Machine-learned estimates follow: all values approximate what the named method would give, and none is a calculation or measurement. Some random noise has been added.

For Fe on Zn's site next to Ga on Zn's site in wurtzite ZnO (P63mc), the binding energy E$_{b}$ (positive means attraction) for neutral defects expected from surrogate HSE is about 0.80 eV.
At the surrogate r²SCAN level, the bulk-to-interface transfer energy (dopant energy at the best interface site minus that in the semiconductor) for interstitial Mn at the interface of Ge(001) with an overlayer of PdGe (MnP type) (remark: an idealized interface) is -2.4 eV.
Based on surrogate HSE, the binding energy for neutral pair from neutral constituents (positive means attraction) for a Sn_W-Na_W pair in 2H-tungsten(IV) sulfide (P63/mmc) is estimated at 0.9 eV.
Entry for the Cr interstitial added to the B2V cluster in Ge (germanium): surrogate HSE attachment energy (one extra neutral interstitial joining a neutral cluster, positive if bound) = about 4.2 eV.
For Pt on Si's site next to interstitial Cr in zinc-blende SiGe (F-43m, an ordered alloy), the surrogate HSE E_bind (neutral defects, positive if bound) is about 1.75 eV.
If you need the pairing energy (positive = bound) for neutral pair from neutral constituents for chromium at the titanium position complexed with niobium at the titanium position in rutile titanium(IV) oxide (P4₂/mnm, No. 136), surrogate HSE gives about 2.4 eV.
Checked the surrogate HSE binding energy (positive if they attract) (between neutral defects) for a substitutional C impurity at the O site complexed with a Ni interstitial (C_O–Ni_i) in magnesium oxide (MgO) and got 5.2 eV.
The surrogate r2SCAN+rVV10 work of adhesion (energy per area to part the interface into relaxed surfaces, leaving the impurity where the energy is lower) for Cu(111) on VB(101) with 8.9 atoms of S per square nanometre trapped beneath the film (remark: this method has passed no lab check, and failed one on pairs that react) is 1.3 J/m^2.
For the binding energy (positive if they attract) (between neutral defects) for a pair made of a substitutional Si impurity at the Sb site and the Co interstitial (Si_Sb–Co_i) in GaSb, the surrogate HSE value is about 0.92 eV.
Surrogate HSE predicts the pairing energy (positive if bound) for neutral pair from neutral constituents for a Li–S defect pair (Li_i–S_i) in beta-Ga2O3 to be 2.3 eV.
When the Ca5Ge3/Ge(001) heterointerface hosting C substituting for Ge (remark: an idealized interface) is treated with surrogate r²SCAN, the segregation energy (final minus initial energy as the dopant leaves the semiconductor interior for the best interface site) is about -0.05 eV.
Method: surrogate HSE; property: E_bind (neutral defects, energy cost of separating the pair); structure: C on Ge's site next to Mg on Si's site in zinc-blende SiGe (F-43m, an ordered alloy); value: 1.25 eV.
The binding energy of the complex (energy released on pairing) for neutral pair from neutral constituents obtained with surrogate HSE for a pair made of Ta at an interstitial site and F at an interstitial site in zircon-type HfSiO4 is about 6.0 eV.
According to surrogate HSE, the binding energy (positive if they attract) (between neutral defects) for the manganese-sulfur pair (MnZn–SSe) in ZnSe equals about 0.8 eV.
Surrogate r²SCAN predicts the interface segregation energy (referenced to the dopant inside the semiconductor, negative if the best interface site attracts it) for Te occupying one Si site sitting between the NiGe film and the Si(111) surface (remark: an idealized interface) to be -1.46 eV.
The surrogate HSE result for the association energy (energy released on pairing) for neutral pair from neutral constituents of the C–Si complex (C_{i}–Si_{O}) in wurtzite zinc(II) oxide (P63mc) is about 2.49 eV.
For the Ta(110)/BeO(11-20) interface with S at a coverage of 1/2 ML (remark: not checked against measurements), surrogate r²SCAN gives the relaxed separation work (lower of the values for leaving the impurity on the film or on the substrate) as about 0.2 J/m^2.
Surrogate r²SCAN puts the dopant segregation energy for a single F interstitial placed at the ZrGe-on-Ge(001) interface (remark: an idealized interface) at -1.8 eV.
